Machine-learning estimates, not calculations

Calculations on carbon interstitial migration in O2Zr [P21/c] (monoclinic, +2 charge state) with ML-predicted r2SCAN yield a migration barrier of 1.31 eV.

Calculations on Mg migration by the vacancy mechanism in SiC [F-43m] (3C, on C's site, paired with a vacancy of C, charge -4) with ML-r2SCAN yield a migration barrier of 4.57 eV.